{"formula": "O5SiSm2", "sg": "No. 15", "xc": "ML-r2SCAN shifted to the HSE06 gap", "photon energy at which the direct absorption coefficient reaches 1 μm⁻¹ [eV]": 6.57}
{"formula": "Sr2SeI2", "sg": "Pmn21", "xc": "ML-r2SCAN+rVV10", "electron effective mass along c [m_e]": 0.70}
{"formula": "Ba3I3N", "sg": "No. 12", "xc": "ML-r2SCAN+rVV10", "energy separation between the two highest valence bands [eV]": 0.022}
{"formula": "InTi3", "sg": "No. 194", "xc": "ML-r2SCAN", "constant-volume specific heat capacity at 298 K [J/(g K)]": 0.361}
{"formula": "Br4InNa", "sg": "No. 13", "xc": "ML-r2SCAN+rVV10", "dE_g/dP [meV/GPa]": -5}
{"formula": "Bi3O6Sc", "sg": "No. 148", "case": "Sn atom occupying a Bi lattice site, growth conditions giving the lowest defect formation energy", "xc": "ML-r2SCAN with HSE06 band edges", "remark": "further charges may be stable", "E_f(q = +1, EF = E_VBM) [eV]": -0.66}
{"formula": "LaO6Y3", "sg": "No. 206", "xc": "ML-r2SCAN", "E_CB2 − E_CB1 [eV]": 0.40}
{"formula": "HfIn2O5", "sg": "No. 4", "xc": "ML-r2SCAN", "highest thickness coupling coefficient k_t² [%]": 0.58}